Estimates, from a fitted model

ML-estimated highest zone-centre phonon frequency [meV]:
SrZrF6 | 75.4
Sr13Ga6N12H8 | 212
Ca2FeH6 | 221
VSiAs | 52.8
SrAs2S3O13 | 150
Dy0.25Gd0.75MgO3 | 83.9
SrFe2N2 | 78.2
Ca0.7Er0.3Si | 46.0